Estimates from a network trained on simulations for real and hypothetical materials (not simulated directly)

1L WS₂/RhTe₂
functional: ML-r2SCAN+rVV10 with HSE06 band edges
remark: this method failed a lab check
electron Schottky barrier: 1.12 eV

amorphous In56Sn35W9 oxide
functional: ML-r2SCAN+rVV10
remark: a learned potential made the glass
formation energy: -1.83 eV/atom

TmGaO₃(112̄0) slab (space group P6₃cm)
functional: ML-r2SCAN meta-GGA
remark: 4f levels left out
IP: 6.28 eV

Tl₃Cr₂P₃S₁₂ (space group P2₁/c)
functional: ML-HSE06 hybrid DFT
predicted E_gap: 2.73 eV

a-Fe-Co-Mg (34 at.% Co and 12 at.% Mg, balance Fe)
functional: ML-r2SCAN meta-GGA
remark: a learned potential made the glass
formation energy: 0.06 eV/atom

NiAl(110) on Al2O3(100) (β-gallia structure)
functional: ML-r2SCAN+rVV10 with HSE06 band edges
electron Schottky barrier: 2.78 eV

Sr₃Ga₂N₄ (space group Pnna)
functional: ML-HSE06 hybrid DFT
predicted E_gap: 2.70 eV

non-crystalline Se-Ge-Te (32 at.% Ge and 7 at.% Te, balance Se)
functional: ML-r2SCAN+D3
remark: a learned potential made the glass
predicted energy gap excluding band tails: 1.56 eV

Ca2Hf6GaSi3PN16 (space group P-1)
functional: ML-r2SCAN meta-GGA
ε_elec from r2SCAN: 6.15

non-crystalline S-Si-As-Ga (15 at.% Si, 11 at.% As and 10 at.% Ga, balance S)
functional: ML-r2SCAN+rVV10
remark: a learned potential made the glass
formation energy: -0.46 eV/atom

Ta₂B/H-terminated diamond(001) interface
functional: ML-r2SCAN with HSE06 band edges
remark: this method failed a lab check
electron Schottky barrier: 4.73 eV

Sr3MgSi6S2 (space group P-1), (10-1) surface
functional: ML-r2SCAN meta-GGA
specific surface energy: 0.62 J/m²

YCd (space group Pm-3m)
functional: ML-r2SCAN meta-GGA
Drude plasma frequency: 4.32 eV

ScAg on AlGaAs2(001)
functional: ML-r2SCAN meta-GGA
energy per unit interface area: -0.72 J/m²

Mg3InAlO6 (space group P-1)
functional: ML-HSE06 hybrid DFT
electronic dielectric constant: 3.15

Ba₁₂PdAu₆ (space group R3̄)
functional: ML-r2SCAN meta-GGA
formation energy per atom: -0.55 eV/atom